{"compound": "YPa₂O₅N", "space_group": "P2₁, #4", "system": "(3 0 4̄)-oriented surface", "method": "ML-r²SCAN", "ionization energy [eV]": 5.49}
{"compound": "LiTlBr4", "space_group": "I41/a", "system": "(001) surface", "method": "ML-r²SCAN+rVV10", "ionization energy [eV]": 7.60}
{"compound": "KGaOS", "space_group": "Cmce, #64", "system": "(0 1 0)-oriented surface", "method": "ML-r²SCAN", "ionization energy [eV]": 4.62}
{"compound": "mercury tungsten oxide (Hg₃WO₆)", "space_group": "R3̄, #148", "system": "(213̄4)-oriented surface", "method": "ML-r²SCAN+rVV10", "ionization energy [eV]": 6.52}
{"compound": "MgS₂O₅", "space_group": "Pbcn, #60", "system": "(0 1 0)-oriented surface", "method": "ML-r²SCAN", "ionization energy [eV]": 7.06}
{"compound": "Li₂SrSiS₄", "space_group": "I4̄2m, #121", "system": "(1 0 1)-oriented surface", "method": "ML-r²SCAN+rVV10", "ionization energy [eV]": 4.85}
{"compound": "BaSrAs4Pt2O10", "space_group": "Cc", "system": "(110) surface", "method": "ML-r²SCAN+D4", "ionization energy [eV]": 4.86}
{"compound": "rubidium praseodymium selenide (RbPrSe₄)", "space_group": "C2, #5", "system": "(1 0 1)-oriented surface", "method": "ML-r²SCAN", "remark": "4f levels left out", "ionization energy [eV]": 4.55}
{"compound": "rubidium actinium molybdenum oxide (RbAcMo₂O₈)", "space_group": "P4/nnc, #126", "system": "(1 1 0)-oriented surface", "method": "ML-r²SCAN", "ionization energy [eV]": 6.71}
{"compound": "GeI2Br", "space_group": "C2/m", "system": "(001) surface", "method": "ML-r²SCAN+rVV10", "ionization energy [eV]": 6.73}
{"compound": "Ba₂Sr₂P₂O", "space_group": "I4/mmm, #139", "system": "(1 0 1)-oriented surface", "method": "ML-r²SCAN", "ionization energy [eV]": 2.34}
{"compound": "La₂Ge₂Se₆", "space_group": "P2₁/c, #14", "system": "(1 0 0)-oriented surface", "method": "ML-r²SCAN", "ionization energy [eV]": 5.37}
{"compound": "Cu(PO₃)₂", "space_group": "Cmcm, #63", "system": "(1 0 0)-oriented surface", "method": "ML-r²SCAN+U+rVV10", "ionization energy [eV]": 8.43}
{"compound": "Tl2Sn3Ge4Te6S4", "space_group": "P-1", "system": "(01-1) surface", "method": "ML-r²SCAN+rVV10", "ionization energy [eV]": 4.92}
{"compound": "thallium gallium phosphide (TlGaP₂)", "space_group": "R3m, #160", "system": "(112̄0)-oriented surface", "method": "ML-r²SCAN", "ionization energy [eV]": 5.07}
{"compound": "cubic cesium lithium molybdate", "system": "(1 1 0)-oriented surface", "method": "ML-r²SCAN", "ionization energy [eV]": 6.99}
{"compound": "Na₄Li₄Al₃Si₃O₁₆", "space_group": "I4mm, #107", "system": "(1 1 0)-oriented surface", "method": "ML-r²SCAN", "ionization energy [eV]": 5.41}
{"compound": "Cs₂TcO₃F₃", "space_group": "P6₃mc, #186", "system": "(303̄1)-oriented surface", "method": "ML-r²SCAN+rVV10", "ionization energy [eV]": 6.34}
{"compound": "Ag2SbPS4", "space_group": "Cm", "system": "(130) surface", "method": "ML-r²SCAN", "ionization energy [eV]": 5.49}
{"compound": "barium gold tin selenide (BaAu₂SnSe₄)", "space_group": "P4̄2₁c, #114", "system": "(1 1 0)-oriented surface", "method": "ML-r²SCAN", "ionization energy [eV]": 5.18}
{"compound": "cesium barium tantalum sulfide (CsBaTaS₄)", "space_group": "P4/nmm, #129", "system": "(0 0 1)-oriented surface", "method": "ML-r²SCAN+rVV10", "ionization energy [eV]": 4.65}
{"compound": "Cd2AsAt", "space_group": "R-3m", "system": "(0001) surface", "method": "ML-r²SCAN+rVV10", "ionization energy [eV]": 5.30}
{"compound": "cesium selenide (Cs₂Se₃)", "space_group": "Cmc2₁, #36", "system": "(1 1 0)-oriented surface", "method": "ML-r²SCAN", "ionization energy [eV]": 3.81}
{"compound": "NiGeO₃", "space_group": "R3̄, #148", "system": "(101̄4)-oriented surface", "method": "ML-r²SCAN", "ionization energy [eV]": 6.63}
{"compound": "lithium vanadium telluride (Li₃VTe₄)", "space_group": "P4̄3m, #215", "system": "(1 0 0)-oriented surface", "method": "ML-r²SCAN+rVV10", "ionization energy [eV]": 4.64}
{"compound": "gallium lutetium telluride (GaLuTe₃)", "space_group": "Cc, #9", "system": "(0 1 0)-oriented surface", "method": "ML-r²SCAN", "ionization energy [eV]": 5.35}
{"compound": "NiNb₂O₆ (nickel niobate)", "space_group": "P4₂/mnm, #136", "system": "(1 1 0)-oriented surface", "method": "ML-r²SCAN", "ionization energy [eV]": 7.10}
{"compound": "lanthanum indium selenide (LaInSe₂)", "space_group": "R3̄m, #166", "system": "(112̄0)-oriented surface", "method": "ML-r²SCAN+rVV10", "ionization energy [eV]": 4.24}
{"compound": "Pb₄V₂TaPO₁₃", "space_group": "P2₁, #4", "system": "(0 0 1)-oriented surface", "method": "ML-r²SCAN", "ionization energy [eV]": 5.59}
{"compound": "CsSb (cesium monoantimonide)", "space_group": "P2₁2₁2₁, #19", "system": "(1 0 1)-oriented surface", "method": "ML-r²SCAN+rVV10", "ionization energy [eV]": 2.04}
{"compound": "C22H18Br4O4", "space_group": "C2/m", "system": "(100) surface", "method": "ML-r²SCAN", "ionization energy [eV]": 5.22}
{"compound": "mercury zinc chloride (HgZnCl₄)", "space_group": "P4̄2m, #111", "system": "(0 0 1)-oriented surface", "method": "ML-r²SCAN+rVV10", "ionization energy [eV]": 7.95}